ML-DFT-r2SCAN gives the a-HfO2–Ba3Hf interface, with 4.5 interfacial O atoms per nm² (remark: a learned potential made the glass; this method failed a lab check) an effective work function (EWF) of 3.25 eV.
ML-DFT-r2SCAN predicts that crystalline Nb3AgN4 on amorphous HfO2 with 7 O/nm² between them (remark: a learned potential made the glass; this method failed a lab check) has an effective work function (EWF) of 5.35 eV.
ML-DFT-r2SCAN gives the a-HfO2–Pb3Mo interface (remark: a learned potential made the glass; this method failed a lab check) an effective work function (EWF) of 4.10 eV.
ML-DFT-r2SCAN predicts that the a-ZrO2–crystalline IrW interface (remark: a learned potential made the glass; this method failed a lab check) has an effective work function (EWF) of 4.37 eV.
ML-DFT-r2SCAN predicts that the a-ZrO2–Pt3Ag interface, with 7 interfacial O atoms per nm² (remark: a learned potential made the glass; this method failed a lab check) has an effective work function (EWF) of 6.10 eV.
ML-DFT-r2SCAN predicts that the a-HfO2–Cr3Ag interface (remark: a learned potential made the glass; this method failed a lab check) has an effective work function (EWF) of 3.85 eV.
ML-DFT-r2SCAN predicts that crystalline TaZrC2 on amorphous ZrO2 (remark: a learned potential made the glass; this method failed a lab check) has an effective work function (EWF) of 3.87 eV.
ML-DFT-r2SCAN predicts that the a-ZrO2–BePt interface (remark: a learned potential made the glass; this method failed a lab check) has an effective work function (EWF) of 4.16 eV.
ML-DFT-r2SCAN predicts that the a-HfO2–crystalline Ni3Pt interface (remark: a learned potential made the glass; this method failed a lab check) has an effective work function (EWF) of 4.77 eV.
ML-DFT-r2SCAN gives the a-HfO2–crystalline Nb3Al interface, with 2 interfacial O atoms per nm² (remark: a learned potential made the glass; this method failed a lab check) an effective work function (EWF) of 3.84 eV.
ML-DFT-r2SCAN gives the a-HfO2–HfY interface (remark: a learned potential made the glass; this method failed a lab check) an effective work function (EWF) of 3.31 eV.
ML-DFT-r2SCAN gives the a-HfSiO4–MgV interface (remark: a learned potential made the glass; this method failed a lab check) an effective work function (EWF) of 3.72 eV.